magnesium mercury zinc selenide (MgHg$_{2}$ZnSe$_{4}$) (space group No. 121) by ML-G0W0 with spin-orbit coupling => predicted VBM–CBM gap 1.32 eV
calcium nickel arsenide (CaNi$_{2}$As$_{2}$) (space group No. 139) by ML-r²SCAN => resistivity ρ at 300 K 25.0 uOhm cm
non-crystalline Si$_{0.66}$Al$_{0.2}$Sc$_{0.14}$O$_{1.519}$N$_{0.207}$ by ML-r2SCAN with HSE06's shift (remark: a learned potential made the glass; this method failed a lab check) => predicted E$_{Tauc}$ 5.49 eV
yttrium gallium sulfide (YGa$_{3}$S$_{6}$) (space group No. 11) by ML-GW (G0W0@r2SCAN) => predicted VBM–CBM gap 2.43 eV
monolayer ZrNCl on a TaSe$_{2}$ electrode by ML-r2SCAN+rVV10 => W$_{ad}$ (unrelaxed) 0.23 J/m^2
terbium copper tin sulfide (Tb$_{3}$CuSnS$_{7}$) (space group No. 173), nitrogen atom occupying a sulfur lattice site by ML-r2SCAN with HSE06 band edges (remark: further charges may be stable; 4f levels left out) => transition level ε(0/-) measured from the VBM 0.79 eV
potassium silver vanadium selenide (K$_{2}$AgVSe$_{4}$) (space group No. 70) by ML-r²SCAN => electronic dielectric permittivity ε$_{el}$ (r2SCAN meta-GGA) 5.30
non-crystalline Ta$_{22}$In$_{10}$S$_{68}$ by ML-r2SCAN+rVV10 (remark: a learned potential made the glass) => formation energy relative to the pure elements -0.84 eV per atom
IrGa on 3C-SiC(110) by ML-r²SCAN => interface energy per unit area 1.20 J/m^2
Sr$_{0.5}$Ca$_{0.5}$Zr$_{0.75}$Hf$_{0.25}$O$_{3}$–PbTiO$_{3}$ heterointerface on a (001) LSAT substrate by an ML model of a dielectric-dependent hybrid+SOC (remark: this method failed a lab check) => VBM of Sr$_{0.5}$Ca$_{0.5}$Zr$_{0.75}$Hf$_{0.25}$O$_{3}$ relative to PbTiO$_{3}$ -1.61 eV
amorphous Sb21Ag4S75 by ML-r2SCAN with HSE06's shift (remark: a learned potential made the glass; this method failed a lab check) => predicted E$_{Tauc}$ 1.63 eV
Ta6SnGe (space group Pm-3) by ML-r²SCAN => predicted VBM–CBM gap 0.00 eV
Y$_{2}$SiO$_{5}$(001)–Pt(111) interface by ML-r2SCAN+rVV10 (remark: this method failed a lab check) => work of separation 1.11 J/m^2
ThZn$_{2}$Ag$_{4}$Sn$_{2}$S$_{10}$ (space group No. 121) by ML-r²SCAN => direction-averaged coefficient of linear thermal expansion (CLTE) at 300 K 6.9 ppm/K
tetragonal TiAl(001)/cubic SrS(100) interface by ML-r2SCAN+rVV10 (remark: this method failed a lab check) => work of separation 1.17 J/m^2
SrGe$_{3}$Te$_{4}$ (space group No. 6) by ML-r²SCAN (remark: without LO-TO splitting) => ω$_{max}$(Γ) 193 cm^-1
Nb$_{3}$SI$_{7}$(010) surface (space group No. 12) by ML-r²SCAN => γ$_{surf}$ 0.12 J/m^2
tetragonal Ta$_{2}$Ni(110)/rhombohedral Sb$_{2}$Te$_{2}$Se(0001) interface by ML-r2SCAN+rVV10 (remark: this method failed a lab check) => work of separation 2.76 J/m^2
cubic BeS(110)/cubic ZrOS(100) interface by ML-r2SCAN+rVV10 (remark: this method failed a lab check) => work of separation 1.22 J/m^2
Ba$_{3}$Bi/ZrO$_{2}$ stack by ML-r²SCAN (remark: a learned potential made the glass; this method failed a lab check) => effective work function (EWF) 3.50 eV
NiPtO3 (space group C2/m) by ML-r2SCAN+U => shear modulus G 62 GPa
In0.5Ga0.5P/Si on GaAs(001) by ML-HSE06+SOC (remark: this method failed a lab check) => CBM of Si relative to In$_{0.5}$Ga$_{0.5}$P -0.75 eV
non-crystalline Sb$_{21}$Te$_{53}$Se$_{26}$ by ML-r2SCAN+D3 (remark: a learned potential made the glass) => energy of formation (E$_{form}$) 0.00 eV per atom
thallium strontium niobium oxide (TlSr$_{2}$NbO$_{6}$) (space group No. 166), (01$\bar{1}$2) face by ML-r²SCAN => ionization potential 5.05 eV
rubidium titanium ruthenium chloride (Rb$_{15}$Ti$_{2}$Ru$_{3}$Cl$_{35}$) (space group No. 123) by ML-r2SCAN+rVV10 => CBM effective mass 17.5 m0
BaHfF6 (space group P21) by ML-r²SCAN => ε$_{inf}$ 2.31
cubic CoSi$_{2}$(111) on α-GaGeTe(0001) by ML-r2SCAN+rVV10 with HSE06 band edges (remark: this method failed a lab check) => electron barrier height 0.79 eV
non-crystalline 65.8SiO$_{2}$·26.8K$_{2}$O·7.4Na$_{2}$O by ML-r2SCAN with HSE06's shift (remark: a learned potential made the glass; this method failed a lab check) => predicted E$_{Tauc}$ 5.35 eV
crystalline NbPt/Al$_{2}$O$_{3}$ stack by ML-r²SCAN (remark: a learned potential made the glass) => W$_{sep}$ (unrelaxed) 2.91 J/m^2
CaBeGeO$_{4}$(21$\bar{3}$1) surface (space group No. 173) by ML-r²SCAN => ionization potential 6.10 eV
monolayer WSi$_{2}$N$_{4}$ on a TiSe$_{2}$ electrode by ML-r2SCAN+rVV10 with HSE06 band edges (remark: this method failed a lab check) => electron barrier height 2.32 eV
YScCO (space group No. 166) by ML-r²SCAN => CBM effective mass 0.33 m0